Rb$_2$PdBr$_4$Cl$_2$ (#12) by ML-r²SCAN+rVV10 → crystal binding energy relative to isolated atoms 2.86 eV atom⁻¹
MnCo$_4$Ti$_3$ (#47) by ML-r2SCAN → crystal binding energy relative to isolated atoms 4.95 eV atom⁻¹
PrCo2Al8 (Pbam) by ML-r2SCAN → crystal binding energy relative to isolated atoms 4.31 eV atom⁻¹
MgGa$_2$TiO$_6$ (#14) by ML-r2SCAN → crystal binding energy relative to isolated atoms 5.53 eV atom⁻¹